* Hg$_{3}$Ta$_{2}$(SeO$_{4}$)F$_{10}$ (space group Fdd2): ML-r2SCAN+rVV10 distance to the next conduction band 0.04 eV